Surrogate-model predictions

{"compound": "Sc(0001) on TiSi2(001) (C54 structure)", "method": "ML-r2SCAN+rVV10", "remark": "this method has passed no lab check, and failed one on pairs that react", "work of separation [J/m²]": 3.37}
{"compound": "Sc(0001) deposited on baddeleyite-type HfO₂(−111)", "method": "ML-r2SCAN+rVV10", "remark": "this method failed a lab check: a work of adhesion's change between two substrates", "work of separation [J/m²]": 2.24}
{"compound": "P63mc ZnS(0001)A [4H polytype] on R-3m Sb2Te3(0001)", "method": "ML-r2SCAN+rVV10", "work of separation [J/m²]": 0.29}
{"compound": "α-Ta(100) deposited on tetragonal TiGa₃(112)", "method": "ML-r2SCAN+rVV10", "work of separation [J/m²]": 3.59}